Summary
Cs2GeI6
ML-estimated formation enthalpy: -0.97 eV/atom
Summary
Zr0.12Ti5.88N5.4
ML-estimated formation enthalpy: -1.82 eV/atom